Predictions of a model fitted to DFT for known or invented materials

With ML-DFT-r2SCAN, we obtain for Na₃As (trisodium arsenide) (P6₃cm) an in-plane electron effective mass m*ab of 0.118 m₀.
Calculations on K₂AgGa₃F₁₂ (R3̄m) with ML-DFT-r2SCAN yield an in-plane electron effective mass m*ab of 0.55 m₀.
Calculations on Zn₃V₂O₈ (trizinc divanadate) (R3̄m) with ML-DFT-r2SCAN yield an in-plane electron effective mass m*ab of 3.7 m₀.
With ML-DFT-r2SCAN, we obtain for RaRu(BO₃)₂ (R3̄) an in-plane electron effective mass m*ab of 4.4 m₀.
With ML-r²SCAN+rVV10, we obtain for Bi2Te2AtCl (P3m1) an in-plane electron effective mass m*ab of 0.244 m₀.
Calculations on Cs₃ZnMn₂Br₉ (R3m) with ML-r²SCAN+U+rVV10 yield an in-plane electron effective mass m*ab of 0.39 m₀.
Calculations on HfBPO₅ (P3₁21) with ML-DFT-r2SCAN yield an in-plane electron effective mass m*ab of 4.6 m₀.
With ML-r²SCAN+rVV10, we obtain for LiTlAl₂Cl₈ (R3̄) an in-plane electron effective mass m*ab of 1.19 m₀.
With ML-DFT-r2SCAN, we obtain for NaK₃(SeO₄)₂ (P3̄m1) an in-plane electron effective mass m*ab of 0.55 m₀.
Calculations on KCd2Zn2As3 (P4mm) with ML-r²SCAN+rVV10 yield an in-plane electron effective mass m*ab of 0.104 m₀.
Calculations on WV₂O₆ (P3̄1m) with ML-r²SCAN+U yield an in-plane electron effective mass m*ab of 1.68 m₀.
Calculations on Pa₂O₂Se₂Te (R3̄m) with ML-r²SCAN+rVV10 yield an in-plane electron effective mass m*ab of 4.1 m₀.
Calculations on Ca5Pt2O9 (P321) with ML-DFT-r2SCAN yield an in-plane electron effective mass m*ab of 8.6 m₀.
Calculations on K₃ZnH₅ (I4/mcm) with ML-DFT-r2SCAN yield an in-plane electron effective mass m*ab of 1.31 m₀.
With ML-DFT-r2SCAN, we obtain for Sr₄N₂HCl (R3̄m) an in-plane electron effective mass m*ab of 0.78 m₀.
Calculations on CdGeBr₄ (P4̄2c) with ML-r²SCAN+rVV10 yield an in-plane electron effective mass m*ab of 0.57 m₀.
With ML-r²SCAN+rVV10, we obtain for KAs4F13 (I4/m) an in-plane electron effective mass m*ab of 2.52 m₀.
Calculations on Al₄In₆O₁₅ (R3) with ML-DFT-r2SCAN yield an in-plane electron effective mass m*ab of 0.32 m₀.
With ML-r²SCAN+U, we obtain for Si₂PtS₆ (P321) an in-plane electron effective mass m*ab of 1.38 m₀.
Calculations on Sr₂NBr (strontium nitride bromide) (R3̄m) with ML-DFT-r2SCAN yield an in-plane electron effective mass m*ab of 0.48 m₀.
Calculations on ZnSnO₃ (zinc tin trioxide) (I4/mcm) with ML-DFT-r2SCAN yield an in-plane electron effective mass m*ab of 0.238 m₀.
Calculations on KAl(SO₄)₂ (anhydrous potassium alum) (P3̄m1) with ML-DFT-r2SCAN yield an in-plane electron effective mass m*ab of 0.57 m₀.
Calculations on LiSn₂SbS₄ (I4̄2m) with ML-DFT-r2SCAN yield an in-plane electron effective mass m*ab of 0.35 m₀.
Calculations on Au2WO6 (P321) with ML-DFT-r2SCAN yield an in-plane electron effective mass m*ab of 1.45 m₀.
Calculations on SrZnAsH (P4/nmm) with ML-DFT-r2SCAN yield an in-plane electron effective mass m*ab of 0.198 m₀.
With ML-r²SCAN+rVV10, we obtain for ScSbTe₃ (P3m1) an in-plane electron effective mass m*ab of 0.93 m₀.
Calculations on Tl2Sn(AsO4)2 (P-3) with ML-DFT-r2SCAN yield an in-plane electron effective mass m*ab of 0.69 m₀.
With ML-r²SCAN+rVV10, we obtain for Cs₂KCa₂Cl₇ (I4/mmm) an in-plane electron effective mass m*ab of 0.43 m₀.
Calculations on Hg3SiSe2F6 (P-3m1) with ML-r²SCAN+rVV10 yield an in-plane electron effective mass m*ab of 0.48 m₀.
Calculations on La₄SnSi₃O₁₃ (P6₃) with ML-r²SCAN+U yield an in-plane electron effective mass m*ab of 4.3 m₀.
With ML-DFT-r2SCAN, we obtain for KZnF₃ (potassium zinc trifluoride) (R3c) an in-plane electron effective mass m*ab of 0.50 m₀.
Calculations on CaMn₂GeO₆ (R3) with ML-r²SCAN+U yield an in-plane electron effective mass m*ab of 2.05 m₀.